Estimated by a model fitted to DFT

Compound, Symmetry, Case, Theory, Remark, Result
α-Al2O3, -, Cu substituting for Al beside Cu at an Al site, estimated HSE06, shallow levels aren't counted, transition level above valence band (-1/-2) 1.97 eV
HfO2, -, "Ti on interstitial sites carrying total charge +3, polar orthorhombic", ML-estimated r2SCAN, -, migration enthalpy 2.82 eV
SiC, F-43m, "zirconium migration by the vacancy mechanism, 3C, on C's site, paired with a vacancy of C, charge -1", ML-r2SCAN, -, kinetic barrier to long-range diffusion 4.99 eV